# A fitted model's guesses for possibly hypothetical materials (not first-principles results)

formula; space group; case; functional; ionization potential [eV]
monoclinic SnGeS₂; P2₁/c; (010) face, from the bulk band edges; ML-r2SCAN+rVV10; 5.03